- amorphous Si89Mg11 oxide: ML-r2SCAN (remark: a learned potential made the glass) static relative permittivity ε_r 4.3
- hexagonal ScB₂(10-11)/tetragonal Cu₂ZnGeSe₄(001) interface: ML-r²SCAN+rVV10 with HSE06 band edges (remark: this method failed a lab check) E_c − E_F at the interface 0.2 eV
- TaNi (#63), (101) slab: ML-r2SCAN work function 4.6 eV
- Ru₂IrO₅ (#12), (001) slab: ML-RPBE E_ads(C) from RPBE 2.9 eV
- amorphous Si-Al-Y-O-N (cation ratio Si:Al:Y = 59:34:7, N/(N+O) = 0.3): ML-r²SCAN+rVV10 (remark: a learned potential made the glass) ΔE_f -2.5 eV per atom
- SrAg₉Zn₃ (#12): ML-r2SCAN ħω_p 5.7 eV
- Fm-3m Au(111) on Pnnm CaCl2(010): ML-r²SCAN+rVV10 with HSE06 band edges (remark: this method failed a lab check) E_c − E_F at the interface 3.7 eV
- crystalline Zr3TaC4 on amorphous ZrO2 with 4.5 O/nm² between them: ML-r2SCAN (remark: a learned potential made the glass) work of separation W_sep without relaxation 3.8 J/m²
- BaTiNi₂Mg₂ (#115): ML-r2SCAN shear modulus 19 GPa
- As (#166), dilute limit of Pd doping: ML-r²SCAN+rVV10 solution energy relative to the elemental solute 0.0 eV
- YTiZn₁₀Rh₁₂ (#6): ML-r2SCAN compression modulus 184 GPa
- InSiP3 (Pnma), Se on P's site: ML-DD-RSH-CAM (remark: further charges may be stable) donor level (0/+) above E_v 0.4 eV
- Mg₃GeO (#221): ML-r2SCAN predicted band gap 0.5 eV
- amorphous Mg51Sb40Ti9 oxide: ML-r2SCAN (remark: a learned potential made the glass) predicted electronic gap counting tail states 3.0 eV
- BaTaNbO₆ (#173), (10-10) slab, from the bulk band edges: ML-r²SCAN+rVV10 ionisation energy 7.4 eV
- elpasolite Cs₂KYbF₆, (111) slab: ML-r2SCAN surface formation energy 0.4 J/m²
- cubic CdTe(110) deposited on monoclinic BiO₂(11-1): ML-r²SCAN+rVV10 with HSE06 band edges VBO (CdTe − BiO₂) 1.8 eV
- CuSbPO₆ (#15): ML-HSE06 predicted band gap 3.7 eV
- TlSeS₃ (#14), temp. 300 K: ML-r²SCAN+rVV10 lattice thermal conductivity κ_pure of isotopically pure material 0.4 W/(m·K)
- Ca₂MgZn (#38): ML-r2SCAN ħω_p 4.7 eV
- Na₂Li₂Ag₆Ta₂As₄S₁₃ (#23), (100) slab: ML-r2SCAN ionisation energy 5.2 eV
- amorphous Si-B-O-N (cation ratio Si:B = 93:7, N/(N+O) = 0.2): ML-r2SCAN (remark: a learned potential made the glass) static relative permittivity ε_r 4.5
- Ag₅PS₄I₂ (#38): ML-r2SCAN (remark: without LO-TO splitting) top zone-centre optical mode 501 1/cm
- GdBi₂O₄Cl (#123), (001) slab: ML-r2SCAN surface formation energy 0.4 J/m²
- Mg₁₆B₁₄₄PN₁₅ (#160): ML-r2SCAN formation energy -0.4 eV per atom
- Ce(001) on ThO2(111) (fluorite structure): ML-r²SCAN+rVV10 (remark: this method failed a lab check) reversible work per unit area to separate the interface into two free surfaces 1.2 J/m²
- CuZn2F6 (Pnma): ML-r2SCAN compression modulus 88 GPa
- VFe/InGaAs₂(110) interface: ML-r²SCAN with HSE06 band edges (remark: this method failed a lab check) E_c − E_F at the interface -0.2 eV
- cubic InAs(110) deposited on cubic ZnSe(110), fit 2: ML-r²SCAN+rVV10 with HSE06 band edges VBO (InAs − ZnSe) 0.8 eV
- SrSnV₂O₈ (#15): ML-r2SCAN predicted band gap 3.6 eV
- GdTaO₄ (#13), tantalum self-interstitial: ML-HSE06 (remark: further charges may be stable) donor level (0/+) above E_v 4.4 eV
- Cs₂S₂O₇ (#1), (001) slab: ML-r2SCAN surface formation energy 0.1 J/m²